{"compound": "AuPd2Cu2", "space_group": "P4/mbm", "method": "ML-r2SCAN", "resistivity times mean free path along best axis [×10⁻¹⁶ Ω m²]": 11.7}